Output of a DFT surrogate for materials that may not exist.

crystal  space group  functional  remark  top zone-centre optical mode [cm^-1]
Ta3Mo3Rh2  #221  ML-DFT-r2SCAN  without LO-TO splitting  250
Ba3Co8Cu9Ir4O36  #147  ML-r²SCAN+U  without LO-TO splitting  701
Cd4Co3Ni3Pd2  #65  ML-DFT-r2SCAN  without LO-TO splitting  259
MgZn3Sb6O19  #31  ML-DFT-r2SCAN  without LO-TO splitting  813
Al6GaB3W  #63  ML-DFT-r2SCAN  without LO-TO splitting  686
Ga2HfO5  #63  ML-DFT-r2SCAN  without LO-TO splitting  813
Y3BiTi4O14  C2/c  ML-DFT-r2SCAN  without LO-TO splitting  785
Sr2GaSbO6  #2  ML-DFT-r2SCAN  without LO-TO splitting  788
KRaPO4  R3m  ML-DFT-r2SCAN  without LO-TO splitting  1042
Fe2Si3Mo7O29  #2  ML-DFT-r2SCAN  without LO-TO splitting  1081
Nd4GeO8  #62  ML-r²SCAN0  without LO-TO splitting  808
ThSn2O6  #12  ML-r²SCAN+D4  without LO-TO splitting  692
FrCP  #129  ML-DFT-r2SCAN  without LO-TO splitting  1876
Ba3Nb2O8  #82  ML-DFT-r2SCAN  without LO-TO splitting  829
Ca2MgZnSO7  #63  ML-DFT-r2SCAN  without LO-TO splitting  953
Tl3Co2F7  #5  ML-r²SCAN+U  without LO-TO splitting  445
Na8La8TaS14N3  #8  ML-DFT-r2SCAN  without LO-TO splitting  573
NaCdAlS3  #11  ML-DFT-r2SCAN  without LO-TO splitting  456
FeNb5O14  #2  ML-DFT-HSE06  without LO-TO splitting  964
La6Mg2ZrAl2Ge2  #160  ML-DFT-r2SCAN  without LO-TO splitting  259
CsSr4YAs4  P21/c  ML-DFT-r2SCAN  without LO-TO splitting  219
Al4AsP3  Cc  ML-r²SCAN+rVV10  without LO-TO splitting  461
La3SnS6  #36  ML-r²SCAN+rVV10  without LO-TO splitting  318
Ce3BiO4Cl4  #25  ML-r²SCAN+U  without LO-TO splitting  514